Properties predicted by machine learning for known or invented materials (not simulated directly).

Calculations on the (231) surface of Ni3Rh2 in Immm with ML-r²SCAN yield a work function of 4.91 eV.
With ML-r²SCAN, we obtain for a Nb3Ir electrode on a-ZrO2, with 4.5 O/nm² at the interface (remark: a learned potential made the glass; this method failed a lab check) an effective work function of 4.03 eV.
With ML-r²SCAN+rVV10, we obtain for SrS2(112) (I4/mcm) with a KMgF3(110) (Pm-3m) overlayer (remark: this method failed a lab check) a work of separation of 0.92 J/m².
With ML-r²SCAN, we obtain for a (20-3)-oriented B3 C2 Th4 surface in C2/m, monoclinic a work function of 2.81 eV.